A machine-learned model estimated all of the following values to approximate the stated functional; they are not calculations or measurements. Some random noise has been added.

The ML-predicted HSE06 functional places the neutral-pair binding energy (positive when the pair is more stable than its separate neutral parts) for a complex of Nb substituting for Si and Zn on the Si sublattice at nearest-neighbour separation in SiGe, ordered as zinc blende (the real alloy is random) at 1.32 eV.
Q: What is the ML-predicted HSE06 defect-pair binding energy (all species neutral, positive for attraction) for a single Br atom replacing Ge immediately neighbouring Zn on the Ge sublattice in Ge (Fd-3m)? A: 2.0 eV.
Within the ML-predicted HSE06 approximation, the interstitial detachment energy (cost of moving the added interstitial far from the cluster, all species neutral) for a cluster of three C substituted next to a vacancy in silicon after capturing a single vanadium interstitial takes the value about 4.2 eV.
Result for a vacancy with three Bi and one As on neighbouring lattice sites in Ge (Fd-3m) (remark: all defects neutral), ML-predicted HSE06 level, total vacancy-dopant binding energy: 6.3 eV.
Estimated neutral-pair binding energy (positive when the pair is more stable than its separate neutral parts) for the nearest-neighbour configuration of an interstitial Ru atom and the Sn-on-Si substitution in SiGe, ordered as zinc blende (the real alloy is random) (ML-predicted HSE06): 0.0 eV.
With exchange and correlation described by ML-predicted HSE06, the complex binding energy (sum of the two neutral formation energies minus that of the neutral pair) for N at an interstitial site as a nearest neighbour of interstitial Pd in Si is 1.81 eV.
The ML-predicted HSE06 value of the binding energy (drop in energy from two distant neutral defects to one neutral pair) for the F-on-Si substitution and substitutional Zr on the Si site on neighbouring sites in SiGe, ordered as zinc blende (the real alloy is random) is 2.24 eV.
The binding energy (neutral pair relative to its separate neutral parts, positive if bound) that ML-predicted HSE06 assigns to Si containing Ge substituting for Si and a single Co interstitial as nearest neighbours is -0.02 eV.
Note on Nb on the Ge sublattice adjacent to substitutional S on the Ge site in SiGe, ordered as zinc blende (the real alloy is random): neutral binding energy (referenced to the two isolated neutral defects, positive if pairing is favoured) with ML-predicted HSE06 is 0.6 eV.
Going by ML-predicted HSE06, the association energy (energy released on pairing, with all species neutral) for the 1NN complex of Sr occupying one Si site with a single As atom replacing Si in Si (Fd-3m) should be 1.9 eV.
The value we adopt for the ML-predicted HSE06 interstitial trapping energy (energy before capture minus energy after, neutral charge states throughout) of Si (Fd-3m) containing a single Hf interstitial attached to the vacancy-dopant cluster Te2V is 2.2 eV.
